Rough figures, taken from calculations and perturbed at random

With approximate HSE06, we obtain for the complex formed by a gold substitutional and a nitrogen substitutional in diamond cubic silicon an association energy (positive if bound) for Fermi level at the conduction band minimum of 1.26 eV. With approximate HSE06, we obtain for the complex formed by hafnium on the germanium site and hafnium on the germanium site in hexagonal germanium oxide an association energy (positive if bound) for (Hf_Ge–Hf_Ge)¹⁺ formed from Hf_Ge⁰ + Hf_Ge¹⁺ of 0.66 eV. Calculations on S on Ge's site next to interstitial F in diamond-cubic Ge (Fd-3m) with approximate HSE06 yield an association energy (positive if bound) for (S_Ge–Fᵢ)¹⁺ formed from S_Ge²⁺ + Fᵢ¹⁻ of 0.68 eV. Calculations on Ca on Hf's site next to W on Hf's site in monoclinic HfO2 (P21/c) with approximate HSE06 (remark: some electrons of W_Hf(-3) may be the host's own) yield an association energy (positive if bound) for Fermi level at the conduction band minimum of -0.57 eV.